Neural-network predictions for known or invented materials:

P (Fm-3m), dilute Ca solute; ML-r2SCAN meta-GGA; heat of solution ΔH$_{sol}$ from the pure element -1.5 eV
molybdenum, dilute Se dopant; ML-r2SCAN meta-GGA; heat of solution ΔH$_{sol}$ from the pure element 1.5 eV